Neural-network predictions for possibly hypothetical materials (not simulated directly).

Within ML-r2SCAN+rVV10, the (01-18) facet of rhombohedral NaTi₃Ba₄ [#166] is found to have a WF of 2.50 eV.
NbNi2Au4 [I4/mmm] was studied in ML-DFT (r2SCAN), where its plasma frequency ω_p equals 3.93 eV.